Estimates for ideal, clean interfaces

| Compound | Method | Remark | Work of separation [J/m²] |
|---|---|---|---|
| Pm-3m NbO(100) on Pm-3m FeCo(110) | estimated r2SCAN+rVV10 | - | 4.2 |
| VIr3(100)/Ni3P(100) interface | estimated r2SCAN+rVV10 | - | 4.76 |
| CuZn(110)/PbWO4(001) interface | estimated r2SCAN+rVV10 | this method failed a lab check: a work of adhesion's change between two substrates | 0.53 |
| InP(100)/Ba2CaWO6(001) interface | estimated r2SCAN+rVV10 | - | 1.3 |
| Fm-3m SrS(100) on P63/mmc CuScO2(10-10) | estimated r2SCAN+rVV10 | - | 0.49 |
| Hf5Si3(0001)/K2PtCl4(100) interface | estimated r2SCAN+rVV10 | this method failed a lab check: work of separation | 0.91 |
| Au(111) on TiSi-ended Ti5Si3(10−11) (Mn5Si3 structure) | estimated r2SCAN+rVV10 | this method has passed no lab check, and failed one on pairs that react | 3.09 |
| AgCuS(010)/LiBr(110) interface | estimated r2SCAN+rVV10 | - | 0.41 |
| Na2S5(001)/La2Sn2O7(100) interface | estimated r2SCAN+rVV10 | - | 1.05 |
| Zr(0001)/AgYTe2(101) interface | estimated r2SCAN+rVV10 | this method failed a lab check: work of separation | 1.94 |
| P4/mbm Hf3Si2(110) on R-3c Zr3O(10-11) | estimated r2SCAN+rVV10 | - | 3.5 |
| LaPd3(100)/BiOCl(001) interface | estimated r2SCAN+rVV10 | this method failed a lab check: work of separation | 0.78 |
| CuSe2(001)/CsAgO(100) interface | estimated r2SCAN+rVV10 | this method failed a lab check: work of separation | 0.53 |
| I4/m Ti5Se4(110) on Fm-3m Th(100) | estimated r2SCAN+rVV10 | - | 1.73 |
| RuO2(110)/RbTbS2(10-14) interface | estimated r2SCAN+rVV10 | this method failed a lab check: work of separation | 1.06 |
| Be(0001) on ZnWO4(010) (wolframite structure) | estimated r2SCAN+rVV10 | this method failed a lab check: a work of adhesion's change between two substrates | 1.1 |
| NiSb(10-11)/Rh2S3(100) interface | estimated r2SCAN+rVV10 | this method failed a lab check: work of separation | 1.79 |
| Im-3m Li(110) on P21/c MoO2(010) | estimated r2SCAN+rVV10 | - | 2.5 |
| NiSi2(110)/Mo2GaC(0001) interface | estimated r2SCAN+rVV10 | - | 4.36 |
| La4O4Se3(100)/BiSe2(10-1) interface | estimated r2SCAN+rVV10 | - | 0.77 |
| P6/mmm La10Si8O3(10-10) on P42/mnm IrO2(101) | estimated r2SCAN+rVV10 | - | 3.58 |
| Fd-3m LaRh2(110) on R-3m Ti5Al2C3(0001) | estimated r2SCAN+rVV10 | - | 4.15 |
| CaTiO3(100)/cubic GaN(110) interface | estimated r2SCAN+rVV10 | - | 1.65 |
| Cr3C2(100)/YP(100) interface | estimated r2SCAN+rVV10 | - | 2.64 |